- Y₃AgSnSe₇ (yttrium silver tin selenide) in P6₃: ML-r²SCAN+rVV10 CBM effective mass 0.60 m0
- NaDyO2 in P31: ML-r²SCAN+rVV10 CBM effective mass 0.50 m0
- YSc3Si9Ge3Rh4 in P2/m, (100) surface: ML-r²SCAN workfunction 4.39 eV
- CuSn₂Sb (copper tin antimonide) in R3̄m: ML-r²SCAN+rVV10 E_f 0.09 eV/atom
- HoCu₄Zn intermetallic in R3m, (101̄7) surface plane: ML-r²SCAN surface energy per unit area 1.57 J/m^2
- K4TaPO9 in P1: ML-r²SCAN+rVV10 m_h* 23.0 m0
- rhombohedral Sr₂NBr (101̄4)/perovskite LaRhO₃ (001) interface: ML-r²SCAN+rVV10 with HSE06 band edges E_v(Sr₂NBr) - E_v(LaRhO₃) 0.35 eV
- Zr₂GaFe₄Tc₂Pd₁₁ in P4/mmm: ML-r²SCAN estimated band gap E_g 0.00 eV
- Ag₂Hg₂SiTe₃S₂ in P1: ML-LDA bulk elastic modulus 47.9 GPa
- AlB2-type YSi₂ (101̄1)/tetragonal ZrO₂ (001): ML-r²SCAN+rVV10 (remark: this method failed a lab check) work of separation 1.02 J/m^2
- (100) Cu₂GeS₃ surface in Cmc2₁, from the bulk band edges: ML-HSE06 ionisation energy 5.51 eV
- Zr3VS2N2 in P3m1, (10-12) surface: ML-r²SCAN surface energy per unit area 1.52 J/m^2
- amorphous Ta52Ge38Zn5Al5 oxide: ML-r²SCAN (remark: a learned potential made the glass) DC dielectric constant 12.2
- GaSb (gallium antimonide) in F4̄3m, neutral gallium vacancy (V_Ga), at the Ga-rich extreme: ML-r²SCAN+rVV10 formation energy E_f 2.09 eV
- amorphous Si89Nb6P5 oxide: ML-r²SCAN+rVV10 (remark: a learned potential made the glass) density (d) 2.35 g/cm3
- (001) La₂BiMo₃Ir₃Pt₃ surface in Pmmm: ML-RPBE E_ads(H) from RPBE -0.46 eV
- hexagonal V₂AlC (0001) on a triclinic In₄Sn₃O₁₂ (001) substrate, lattice match 2: ML-r²SCAN+rVV10 with HSE06 band edges (remark: this method failed a lab check) electron injection barrier -0.62 eV
- K2WO4 in Fd-3m, (111) surface: ML-r²SCAN ionisation energy 5.15 eV
- hexagonal ZnO (101̄0)/cubic Ge (111) interface: ML-r²SCAN+rVV10 with HSE06 band edges E_v(ZnO) - E_v(Ge) -2.44 eV
- Rb₅Np₃SnHg₂Se₁₂ in C2/m: ML-r²SCAN+rVV10 CBM effective mass 6.2 m0
- SrNi₃S₃ (strontium nickel sulfide) in P6₃/m: ML-r²SCAN+rVV10 bulk elastic modulus 71 GPa
- amorphous MgO/La₂O₃-doped SiO₂ (9.7 mol% MgO and 8.1 mol% La₂O₃): ML-r²SCAN (remark: a learned potential made the glass) DC dielectric constant 6.87
- GaAl3O6 in Pna21, Ga vacancy: ML-DD-RSH-CAM (remark: further charges may be stable) (+1/0) charge transition level above the VBM 2.25 eV
- Dy₃ReO₇ (dysprosium rhenium oxide) in C222₁: ML-r²SCAN CBM effective mass 2.8 m0
- MnAs₂S₄ in R3̄m: ML-HSE06+D3 estimated band gap E_g 1.24 eV
- YCu₆Ga₄ intermetallic in P6̄m2, (112̄2) surface plane: ML-r²SCAN workfunction 4.20 eV
- amorphous As₅₃Se₄₇: ML-r²SCAN+rVV10 (remark: a learned potential made the glass) E-modulus 16.3 GPa
- RbCa₂CuV₂O₈ in P1̄: ML-HSE06 estimated band gap E_g 3.07 eV
- MgSc₁₀Zn₁₀Au intermetallic in R3m: ML-r²SCAN plasma energy 2.97 eV
- LiCuP₆ (lithium copper phosphide) in Cmcm: ML-r²SCAN+rVV10 bulk elastic modulus 61 GPa
- amorphous Hf₀.₄₂La₀.₃₄Al₀.₂₄O₀.₆₅N₀.₇₁: ML-r²SCAN (remark: a learned potential made the glass) DC dielectric constant 21.9
- RbYSe₄ (rubidium yttrium selenide) in P4/nbm: ML-r²SCAN and r²SCAN+rVV10 ε_s 10.3